Surrogate-model predictions

At the ML-estimated DFT-HSE06 level, the (Al_Ti + Mo_Ti) complex in anatase (TiO2) (remark: shallow levels aren't counted) shows a double donor level (+/2+) above E_v of 0.57 eV.
According to ML-estimated DFT-HSE06, a substitutional Pd impurity at the Ge site paired with a substitutional vanadium impurity at the Ge site in zincblende SiGe in #216 (ordered alloy phase) (remark: shallow levels aren't counted) has an acceptor level (-/0) above E_v of 0.54 eV.
According to ML-DFT-HSE06, the (V_Ge + C_i) complex in Ge-I (remark: shallow levels aren't counted) has an acceptor level (-/0) above E_v of 0.32 eV.
At the ML-predicted DFT-HSE06 level, the (Al_Ga + Sr_In) complex in Ga1 In1 O4 Zn1 in #10 (ordered alloy phase) (remark: shallow levels aren't counted) shows an acceptor level (-/0) above E_v of 0.46 eV.
According to ML-DFT-HSE06, the (Mn_Si + N_i) complex in zircon-type HfSiO4 (remark: shallow levels aren't counted) has a transition level (5-/4-) above E_v of 7.24 eV.
At the ML-DFT-HSE06 level, the (Se_O + Y_Hf) complex in monoclinic HfO2 in #14 (remark: shallow levels aren't counted) shows a transition level (3+/5+) above E_v of 0.98 eV.
According to surrogate DFT-HSE06, the (P_Ce + Zn_Ce) complex in cubic CeO2 (remark: shallow levels aren't counted) has a double donor level (+/2+) above E_v of 0.62 eV.
According to estimated DFT-HSE06, the (C_i + O_i) complex in β-Si3N4 (remark: shallow levels aren't counted) has a double donor level (+/2+) above E_v of 0.62 eV.
According to estimated DFT-HSE06, Ga on Hf's site next to Ta on Zr's site in HfZrO4 in Pc (an ordered alloy) (remark: shallow levels aren't counted) has a double donor level (+/2+) above E_v of 0.42 eV.
At the surrogate DFT-HSE06 level, the (F_N + Sn_Ga) complex in hexagonal GaN (remark: shallow levels aren't counted) shows a transition level (+/3+) above E_v of 1.44 eV.
According to surrogate DFT-HSE06, the (O_N + Y_Al) complex in wurtzite AlN in #186 (remark: shallow levels aren't counted) has a donor level (0/+) above E_v of 4.93 eV.
According to estimated DFT-HSE06, the (Al_Mo + Mn_i) complex in 2H-MoS2 (remark: shallow levels aren't counted) has an acceptor level (-/0) above E_v of 0.65 eV.